Machine-learning estimates, not calculations

NbB(010) on top of Cu3AsS4(110) by ML-estimated r²SCAN+rVV10 (remark: this method failed a lab check: work of separation) → work of separation W_sep 3.08 J m-2